formula  space group  theory  result
Hf5Zr15O37S  P1  ML-r2SCAN  optical dielectric constant calculated with r2SCAN 5.67
BaCaZr2O6  Imm2  ML-r2SCAN  ε_inf 4.32
Cu5Ta4O15  Pmm2  ML-r2SCAN  optical dielectric constant calculated with r2SCAN 5.89
Zn2BiSbO6  R3  ML-HSE06  ε_inf 4.63
Sb3InO6  R-3  ML-HSE06  ε_inf 4.55
BaBi4O7  Pmn21  ML-HSE06  ε_inf 4.67
K3V3Se8  P-3m1  ML-HSE06  ε_inf 7.96
HP2O3  P1  ML-HSE06  ε_inf 2.88
Na3HoSi2O7  P63/m  ML-HSE06  ε_inf 2.50
AcOCl  P4/nmm  ML-r2SCAN  ε_inf 3.81
NH4I3  Pnma  ML-HSE06  ε_inf 4.74
ZnCd2S3  Ama2  ML-r2SCAN+rVV10 and PBEsol  ε_inf 6.03
NaCoO2  R-3m  ML-PBEsol+U  ε_inf 5.71
Pr2Sr2GeO7  P-421m  ML-HSE06  ε_inf 3.41
CaSrV4N8  P-31m  ML-r2SCAN  ε_inf 7.76
BaMg2As2  P-3m1  ML-r2SCAN and r2SCAN+rVV10  ε_inf 7.89